Predictions of a model fitted to DFT for real and hypothetical materials (not calculations)

zinc tetraborate (ZnB₄O₇) (space group Pmn2₁, #31) | ML-r²SCAN | vib. free energy (200 K): 120 meV/atom
KUO₂(NO₃)₃ (space group R3̄c, #167) | ML-r²SCAN | vib. free energy (200 K): 76 meV/atom
CaLa₆Sc (space group P4/mmm, #123) | ML-r²SCAN | vib. free energy (200 K): -29 meV/atom
Sc2Pd2O7 (space group Fd-3m) | ML-r²SCAN | vib. free energy (200 K): 67 meV/atom
K2(C3)Cl (space group P4/mbm) | ML-r2SCAN+rVV10 | vib. free energy (200 K): 55 meV/atom
Zn₂Si₂As₃Sb (space group C2, #5) | ML-r²SCAN | vib. free energy (200 K): 16 meV/atom
Ti12Pt5Rh15 (space group P4mm) | ML-r²SCAN | vib. free energy (200 K): 8 meV/atom
Ca4Mg2SeSO12 (space group P-1) | ML-r²SCAN | vib. free energy (200 K): 66 meV/atom
Sc₅Zn₃Cr₄RuC₇ (space group Immm, #71) | ML-r²SCAN | vib. free energy (200 K): 52 meV/atom
Cs₂CaP₄O₁₂ (space group P4/nbm, #125) | ML-r²SCAN | vib. free energy (200 K): 75 meV/atom
SnSbO₃F (space group P2₁/c, #14) | ML-r2SCAN+rVV10 | vib. free energy (200 K): 42 meV/atom
Sr2GaSbO6 (space group Fm-3m) | ML-r²SCAN | vib. free energy (200 K): 47 meV/atom
wurtz-stannite Ag₂CdSiS₄ | ML-r²SCAN | vib. free energy (200 K): 10 meV/atom
YTc₂O₅ (space group P1̄, #2) | ML-r2SCAN+U | vib. free energy (200 K): 59 meV/atom
SrZn₂Ag₁₂Sn₃F₆ (space group Cmcm, #63) | ML-r²SCAN | vib. free energy (200 K): -11 meV/atom
Nb2Pt3S8 (space group Pbam) | ML-r²SCAN | vib. free energy (200 K): 28 meV/atom
monoclinic double perovskite Sr₂InNbO₆ | ML-r²SCAN | vib. free energy (200 K): 43 meV/atom
MgNi₄O₅ (space group Immm, #71) | ML-r2SCAN+U | vib. free energy (200 K): 55 meV/atom
Ba₂InThO₆ (space group P2₁/c, #14) | ML-r²SCAN | vib. free energy (200 K): 25 meV/atom
Sr₂SiGeW₂O₁₀ (space group C2/c, #15) | ML-r2SCAN+U | vib. free energy (200 K): 59 meV/atom
SnVO4 (space group C2/m) | ML-r2SCAN+U | vib. free energy (200 K): 65 meV/atom
Fe3NiPd5S5 (space group Pa-3) | ML-r²SCAN | vib. free energy (200 K): 16 meV/atom
Cu₃GeScO₄ (space group P4̄3m, #215) | ML-r²SCAN | vib. free energy (200 K): 34 meV/atom
NaBa4SbO7 (space group P63mc) | ML-r²SCAN | vib. free energy (200 K): 28 meV/atom